Ba2GeS4 (P21/m, #11); ML-r2SCAN+rVV10; shear modulus μ 16.7 GPa
NaSmCoWO6 (P21, #4), (10-2)-oriented surface; ML-r2SCAN+U+rVV10 (remark: 4f levels left out); ionization energy 5.00 eV
Sc3Ni8Al (R3m); ML-DFT-r2SCAN (remark: without LO-TO splitting); ω_max(Γ) 379 cm-1
Ca3BN3 (P63/mmc), Ca migration by the vacancy mechanism, charge: 2, path: the easiest; ML-HSE06 on a learned potential's paths; diffusion energy barrier 0.99 eV
Pb5Bi21LiThTe20Se4S4 (Cm), (001) surface; ML-RPBE; DFT-RPBE adsorption energy E_ads of N 1.37 eV
amorphous Ta73Te20Cu7 oxide; ML-r2SCAN+rVV10 (remark: a learned potential made the glass); per-atom formation energy -2.61 eV per atom
ZrTe3(001) on KF(100); ML-r2SCAN+rVV10 with HSE06 band edges (remark: this method failed a lab check); n-type SBH 5.24 eV
Sr2TiPdWO9 (Cmc21, #36); ML-r2SCAN+U and HSE06; high-frequency dielectric constant ε_∞ 5.15
silicon germanium magnesium zirconium oxide glass (Ge/(Si+Ge+Mg+Zr) = 0.24, Mg/(Si+Ge+Mg+Zr) = 0.11, Zr/(Si+Ge+Mg+Zr) = 0.1); ML-r2SCAN+rVV10 (remark: a learned potential made the glass); E 67 GPa
amorphous Si59K23P11Mg7 oxide; ML-r2SCAN+rVV10 (remark: a learned potential made the glass); per-atom formation energy -2.82 eV per atom
Ca2Y3Ga3O15 (P-3); ML-r2SCAN+rVV10; predicted energy band gap 3.36 eV
Cr (Im-3m), dilute Al solute; ML-DFT-r2SCAN; dissolution energy from the elemental solute -0.40 eV